Machine-learning estimates for materials that may not exist

Calculations on ZnBe$_2$Se$_3$ (space group Imm2) with ML-DFT (r2SCAN) yield a predicted band gap of 3.00 eV.
Calculations on RbGaCr$_2$O$_8$ (space group C2/m) with ML-DFT (r2SCAN) yield a static dielectric constant of 7.3.
Calculations on the (121) surface of CaPdZn2Ge (space group Imm2) with ML-DFT (r2SCAN) yield a surface energy of 0.93 J/m2.
With ML-r2SCAN+rVV10, we obtain for InBi$_3$Se$_6$ (space group P2$_1$/m) (remark: without LO-TO splitting) a highest zone-center phonon of 200 cm-1.
Calculations on Ba3InAsSb2 (space group Cmce) with ML-hybrid DFT (HSE06) yield a predicted band gap of 0.69 eV.
Calculations on Sm$_4$PdCd$_3$(001) surface (space group Pmm2) with ML-DFT (r2SCAN) yield an adsorption energy of H2O by r2SCAN of -0.85 eV.
With ML-r2SCANh, we obtain for Ba$_3$TeO$_6$ (space group R$\bar{3}$) a static dielectric constant of 13.5.
Calculations on BaZrAs$_2$ (space group R3m) with ML-r2SCAN+rVV10 yield a plasma frequency of 1.76 eV.
With ML-hybrid DFT (HSE06), we obtain for Bi$_7$TaSi$_8$O$_{28}$ (space group P1) an electronic permittivity of 3.88.
With ML-r2SCAN+rVV10 with HSE06 band edges, we obtain for Fm-3m Li2S(111) on I-42d CuInSe2(103) a valence offset (film less substrate) of -1.11 eV.
Calculations on microcline (KAlSi$_3$O$_8$) (at a temperature of 300 K) with ML-DFT (r2SCAN) yield an isotopically pure lattice thermal conductivity of 1.83 W/(m K).
With ML-HSE06+SOC, we obtain for In0.9375Ga0.0625As/AlAs0.3125P0.6875 on GaAs(001) (remark: this method failed a lab check) an electron barrier from the first layer into the second of 0.45 eV.